Estimates, from a fitted model

Columns: ML-estimated lattice constant a [Å]; ML-estimated bulk modulus [GPa]
Bi2GdSe4I (P4/mmm, No. 123) is 4.213 38
RhGaNb2 (Fm-3m, No. 225) is 5.674 200
Ba2O8P2Sr (R-3m, No. 166) is 5.662 80
SrIn0.5Cu0.5Se3 (Pm-3m) is 7.69 47
Mo3Tl9S22 (P-3, No. 147) is 8.44 22
Rh0.65Pd0.35 (Fm-3m, No. 225) is 3.833 240
OsNa4O5 (I4/m, No. 87) is 8.02 57
ZrAu (P63/mmc) is 3.496 140
CdNaP (P6_3/mmc, No. 194) is 4.575 44
NbNa6RbO6 (R-3m, No. 166) is 7.86 55
Li1.91As0.3Se1.09 (Fm-3m) is 8.54 33
GdSr3O6H6F3 (P-3m1, No. 164) is 6.38 59
ZnHoN (P6/mmm, No. 191) is 3.849 120